Learned estimates of DFT results for materials that may not exist (not simulated directly)

[ML-DFT (r2SCAN)] Au₁₅Zn₄La [P4/mmm]: lowest plasmon energy ħω_pl = 11.1 eV
[ML-DFT (r2SCAN)] Y₂PdGa₆ [Fm-3m]: lowest plasmon energy ħω_pl = 14.4 eV
[ML-DFT (r2SCAN)] Hf₄MoIn₃ [P4/mmm]: lowest plasmon energy ħω_pl = 14.5 eV
[ML-DFT (r2SCAN)] SbZrIr [Pnma]: lowest plasmon energy ħω_pl = 18.6 eV
[ML-DFT (r2SCAN)] Th₆Au₅Ga [Immm]: lowest plasmon energy ħω_pl = 12.7 eV
[ML-DFT (r2SCAN)] YTi₃Si [I4mm]: lowest plasmon energy ħω_pl = 15.7 eV
[ML-r2SCAN+rVV10] LiSn4Se5 [C2/m]: lowest plasmon energy ħω_pl = 15.9 eV
[ML-DFT (r2SCAN)] LaRhGa₁₁ [C2/m]: lowest plasmon energy ħω_pl = 14.0 eV
[ML-DFT (r2SCAN)] InFeZnGe₂ [I-4m2]: lowest plasmon energy ħω_pl = 15.1 eV
[ML-DFT (r2SCAN)] Sr₂Mg₂GaCo₂Rh₂ [I4/mmm]: lowest plasmon energy ħω_pl = 10.9 eV
[ML-DFT (r2SCAN)] ordered Sr₂Sn₀.₅Ge₀.₅Te₃Pd₄ [R3m]: lowest plasmon energy ħω_pl = 12.6 eV
[ML-DFT (r2SCAN)] YRh2Sn [Cmcm]: lowest plasmon energy ħω_pl = 13.4 eV
[ML-DFT (r2SCAN)] Sr3Co2Ag2Ge4Au4 [P4/nmm]: lowest plasmon energy ħω_pl = 12.2 eV
[ML-DFT (r2SCAN)] ScNi2Ge [P63/mmc]: lowest plasmon energy ħω_pl = 15.3 eV
[ML-DFT (r2SCAN)] ZrRhGd₃ [Pnma]: lowest plasmon energy ħω_pl = 12.6 eV
[ML-DFT (r2SCAN)] BaPt2Ge3 [P63/mmc]: lowest plasmon energy ħω_pl = 13.2 eV
[ML-DFT (r2SCAN)] Mg₃Ti₃Au₂C₄ [I-4m2]: lowest plasmon energy ħω_pl = 13.4 eV
[ML-DFT (r2SCAN)] Mo₅AlC₆ [C2/m]: lowest plasmon energy ħω_pl = 20.7 eV
[ML-DFT (r2SCAN)] BaRhGeSi2 [I4mm]: lowest plasmon energy ħω_pl = 13.9 eV
[ML-DFT (r2SCAN)] Sc₃La₂Cu₃ [Immm]: lowest plasmon energy ħω_pl = 12.2 eV
[ML-DFT (r2SCAN)] Y₄PdInS₂ [P2/m]: lowest plasmon energy ħω_pl = 13.5 eV
[ML-DFT (r2SCAN)] La₄Mg₃V [R-3m]: lowest plasmon energy ħω_pl = 10.7 eV
[ML-DFT (r2SCAN)] Ca₃LaY₈ [R3m]: lowest plasmon energy ħω_pl = 10.3 eV
[ML-DFT (r2SCAN)] Sn₇Rh₃ [C2/m]: lowest plasmon energy ħω_pl = 15.4 eV
[ML-DFT (r2SCAN)] InCo₈Sn₇Pt₁₆Rh₃₂ [P4/mmm]: lowest plasmon energy ħω_pl = 19.9 eV
[ML-DFT (r2SCAN)] Ca₃PIn₃Sn₂ [P-62m]: lowest plasmon energy ħω_pl = 12.3 eV
[ML-DFT (r2SCAN)] Ra₃Pd₄Ga₂ [C2/m]: lowest plasmon energy ħω_pl = 8.6 eV
[ML-DFT (r2SCAN)] Ba2Zr6PdRhO7 [P21/m]: lowest plasmon energy ħω_pl = 9.8 eV
[ML-DFT (r2SCAN)] HgIn [P6/mmm]: lowest plasmon energy ħω_pl = 9.1 eV
[ML-DFT (r2SCAN)] Ca₃Ni₇C₂ [R-3m]: lowest plasmon energy ħω_pl = 11.0 eV
[ML-DFT (r2SCAN)] Ca8Hf3ZrZn4N4 [Imm2]: lowest plasmon energy ħω_pl = 11.8 eV
[ML-DFT (r2SCAN)] Sr₂Pd₂Au [Immm]: lowest plasmon energy ħω_pl = 7.4 eV